Estimated by a model fitted to DFT

Calculations on P63/mmc La(0001) on I4/mcm Nb5Ge3(110) with ML-estimated r2SCAN+rVV10 yield a work of separation W_sep of 2.89 J/m².

With ML-estimated r2SCAN+rVV10, we obtain for an Ac(111)/LiF(100) stack (remark: this method failed a lab check: work of separation) a work of separation W_sep of 0.34 J/m².

With ML-estimated r2SCAN+rVV10, we obtain for a RbLaO2(0001)/cubic GeTe(111) stack a work of separation W_sep of 0.34 J/m².

With ML-estimated r2SCAN+rVV10, we obtain for a Rh(111)/KH(100) stack (remark: this method failed a lab check: work of separation) a work of separation W_sep of 1.35 J/m².

Calculations on a KLaTe2(01-12)/hexagonal CdSe(10-10) stack with ML-estimated r2SCAN+rVV10 yield a work of separation W_sep of 0.31 J/m².

Calculations on a TiRu(100)/TiW(110) [bcc (110)] stack with ML-estimated r2SCAN+rVV10 yield a work of separation W_sep of 5.13 J/m².

With ML-estimated r2SCAN+rVV10, we obtain for P-6m2 WN(0001) on P63mc CdS(0001)A (remark: this method failed a lab check: work of separation) a work of separation W_sep of 2.55 J/m².

With ML-estimated r2SCAN+rVV10, we obtain for a V3B2(201)/ScPt(110) stack a work of separation W_sep of 3.66 J/m².

Calculations on a TiSi2(001) [Fddd]/Cu(111) stack with ML-estimated r2SCAN+rVV10 yield a work of separation W_sep of 2.99 J/m².

With ML-estimated r2SCAN+rVV10, we obtain for Fm-3m HgPo(100) on Fm-3m Pt(100) a work of separation W_sep of 2.89 J/m².

Calculations on a Na4OI2(001)/SnO2(110) stack with ML-estimated r2SCAN+rVV10 yield a work of separation W_sep of 0.51 J/m².

Calculations on Pm-3m TaIr3(100) on Im-3m Ta(111) with ML-estimated r2SCAN+rVV10 yield a work of separation W_sep of 5.68 J/m².